Estimates for ideal, clean interfaces

crystal, theory, remark, work of separation [J/m2]
Ni2Si(001) [Pnma] covered by Pt3Si(11-1) [C2/m], ML-r²SCAN+rVV10, -, 3.73
Pb(111) [Fm-3m] covered by Ti(0001) [P63/mmc], ML-r²SCAN+rVV10, -, 2.46
PtS2(0001) [P-3m1] covered by AcOBr(001) [P4/nmm], ML-r²SCAN+rVV10, -, 0.27
BaMg2P2(0001) [P-3m1] covered by Na2O(111) [Fm-3m], ML-r²SCAN+rVV10, -, 0.73
BiInO3(010) [Pna21] covered by ZnSb(010) [Pbca], ML-r²SCAN+rVV10, -, 0.88
AlInAs2(100) [P-4m2] [zincblende (110)] covered by TiRu(100) [Pm-3m], ML-r²SCAN+rVV10, this method failed a lab check: work of separation, 3.32
Ni3Si(111) [Pm-3m] covered by Ti3AlC2(0001) [P63/mmc], ML-r²SCAN+rVV10, -, 4.66
Bi2Se3O10(100) [C2/c] covered by LaRu2(100) [Fd-3m], ML-r²SCAN+rVV10, this method failed a lab check: work of separation, 4.71